At the ML-r2SCAN level, a TaN/GaSb(110) Schottky junction shows an interfacial energy per unit area (γ_int) of -0.19 J m-2.
According to ML-r2SCAN, a TaNi2/InGaAs2(001) Schottky junction has an interfacial energy per unit area (γ_int) of 0.97 J m-2.
At the ML-r2SCAN level, a Zr5Ge3/CdTe(001) Schottky junction shows an interfacial energy per unit area (γ_int) of 0.23 J m-2.
According to ML-r2SCAN, a FeB4/AlGaN2(10-10) Schottky junction has an interfacial energy per unit area (γ_int) of 2.22 J m-2.
According to ML-r2SCAN, ScPd on Ga2AsSb(001) has an interfacial energy per unit area (γ_int) of 0.05 J m-2.
At the ML-r2SCAN level, Nb3In on Si(111) shows an interfacial energy per unit area (γ_int) of -0.03 J m-2.
According to ML-r2SCAN, Ni2Ga3 on AlAs(001) has an interfacial energy per unit area (γ_int) of 1.21 J m-2.
At the ML-r2SCAN level, a ZrSi/α-Ga2O3(0001) Schottky junction shows an interfacial energy per unit area (γ_int) of -2.80 J m-2.
According to ML-r2SCAN, a TaPt3/AlGaN2(10-10) Schottky junction has an interfacial energy per unit area (γ_int) of 1.80 J m-2.
According to ML-r2SCAN, a ZrNi2Si2/CdZnTe2(001) Schottky junction has an interfacial energy per unit area (γ_int) of 1.04 J m-2.
According to ML-r2SCAN, a Sc2Pt/SiGe(110) Schottky junction has an interfacial energy per unit area (γ_int) of -0.07 J m-2.
According to ML-r2SCAN, YSi on AlN(10-10) has an interfacial energy per unit area (γ_int) of 1.77 J m-2.
At the ML-r2SCAN level, a Hf4CuSi4/diamond(001) Schottky junction shows an interfacial energy per unit area (γ_int) of 3.49 J m-2.
At the ML-r2SCAN level, Ta2Se on Si(001), with segregated Li shows an interfacial energy per unit area (γ_int) of 0.44 J m-2.
At the ML-r2SCAN level, a HfRu/AlGaAs2(001) Schottky junction shows an interfacial energy per unit area (γ_int) of 1.13 J m-2.
According to ML-r2SCAN, a Ru2B3/F-terminated diamond(001) Schottky junction has an interfacial energy per unit area (γ_int) of -2.25 J m-2.
According to ML-r2SCAN, LaPt5 on H-terminated diamond(110) has an interfacial energy per unit area (γ_int) of 0.39 J m-2.
At the ML-r2SCAN level, an AuZn/ZnTe(001) Schottky junction shows an interfacial energy per unit area (γ_int) of 0.70 J m-2.
According to ML-r2SCAN, a ScCu2Ga/GaN(0001) Schottky junction has an interfacial energy per unit area (γ_int) of 0.19 J m-2.
At the ML-r2SCAN level, a Cr3Ga/Cd2SeTe(110) Schottky junction shows an interfacial energy per unit area (γ_int) of 1.65 J m-2.
According to ML-r2SCAN, a Tl/Ga2AsP(001) Schottky junction has an interfacial energy per unit area (γ_int) of 0.79 J m-2.
According to ML-r2SCAN, TaSn2 on 6H-SiC(000-1) has an interfacial energy per unit area (γ_int) of 1.74 J m-2.
According to ML-r2SCAN, a CuGa2/AlAs(110) Schottky junction has an interfacial energy per unit area (γ_int) of 0.84 J m-2.
According to ML-r2SCAN, a MoSi2/AlN(000-1) Schottky junction has an interfacial energy per unit area (γ_int) of 2.83 J m-2.
At the ML-r2SCAN level, a Sr5Si3/3C-SiC(110) Schottky junction shows an interfacial energy per unit area (γ_int) of 1.88 J m-2.
According to ML-r2SCAN, a Ti5Si3/BAs(001) Schottky junction has an interfacial energy per unit area (γ_int) of 0.98 J m-2.
At the ML-r2SCAN level, a WN/BAs(001) Schottky junction shows an interfacial energy per unit area (γ_int) of -0.94 J m-2.
According to ML-r2SCAN, a PtSn4/O-terminated diamond(001) Schottky junction has an interfacial energy per unit area (γ_int) of -1.63 J m-2.
At the ML-r2SCAN level, an YRh2/GaP(001) Schottky junction shows an interfacial energy per unit area (γ_int) of -0.08 J m-2.
According to ML-r2SCAN, YSn3 on AlGaN2(000-1) has an interfacial energy per unit area (γ_int) of 0.77 J m-2.
According to ML-r2SCAN, a Ta5As4/Si(110) Schottky junction, with segregated Li has an interfacial energy per unit area (γ_int) of 0.91 J m-2.
According to ML-r2SCAN, a Ni2In3/ZnO(0001) Schottky junction has an interfacial energy per unit area (γ_int) of 1.14 J m-2.